Calculated results with some random noise added

1. ferroelectric orthorhombic hafnia, substitutional lanthanum impurity at the hafnium site paired with a substitutional scandium impurity at the hafnium site: approximate hybrid DFT (HSE06) association energy ((La_Hf-Sc_Hf)′′ from La_Hf′ + Sc_Hf′, > 0 is attractive) -0.19 eV